Estimates for ideal, clean interfaces

{"compound": "Ba₂NF(0001) (R3̄m) with a ZrTe₅(010) (Cmcm) overlayer", "method": "ML-r2SCAN+rVV10", "remark": "this method failed a lab check: work of separation", "work of separation [J/m²]": 0.5}
{"compound": "Ti₂AlN(0001) (P6₃/mmc) with a VB₂(101̄2) (P6/mmm) overlayer", "method": "ML-r2SCAN+rVV10", "work of separation [J/m²]": 5.2}
{"compound": "AgCoO₂(0001) (P6₃/mmc) with a Ba₃V₂O₈(0001) (R3̄m) overlayer", "method": "ML-r2SCAN+rVV10", "work of separation [J/m²]": 1.3}
{"compound": "NaMgF₃(001) (Pnma) with a ScS(100) (Fm3̄m) overlayer", "method": "ML-r2SCAN+rVV10", "remark": "this method failed a lab check: work of separation", "work of separation [J/m²]": 0.6}
{"compound": "Fd-3m YPt2(110) on Pnma CaSnO3(100)", "method": "ML-r2SCAN+rVV10", "remark": "this method failed a lab check: work of separation", "work of separation [J/m²]": 2.6}
{"compound": "ZrRh₃(111) (Pm3̄m) with a RuAl(100) (Pm3̄m) overlayer", "method": "ML-r2SCAN+rVV10", "work of separation [J/m²]": 4.7}
{"compound": "YN(100) (Fm3̄m) with a ZnAl₂S₄(100) (Fd3̄m) overlayer", "method": "ML-r2SCAN+rVV10", "work of separation [J/m²]": 0.8}
{"compound": "Au(111) on top of CaTiO₃(001)", "method": "ML-r2SCAN+rVV10", "remark": "this method failed a lab check: a work of adhesion's change between two substrates", "work of separation [J/m²]": 0.7}
{"compound": "NbFeSb(110) (F4̄3m) with a SrZrN₂(101̄4) (R3̄m) overlayer", "method": "ML-r2SCAN+rVV10", "work of separation [J/m²]": 1.5}
{"compound": "HfB₁₂(100) (Fm3̄m) with an Os(101̄0) (P6₃/mmc) overlayer", "method": "ML-r2SCAN+rVV10", "work of separation [J/m²]": 5}
{"compound": "ZnS(100) (F4̄3m) with an Al(100) (Fm3̄m) overlayer", "method": "ML-r2SCAN+rVV10", "remark": "this method failed a lab check: work of separation", "work of separation [J/m²]": 0.9}
{"compound": "Th(111) (Fm3̄m) with a HfRu(100) (Pm3̄m) overlayer", "method": "ML-r2SCAN+rVV10", "work of separation [J/m²]": 5.1}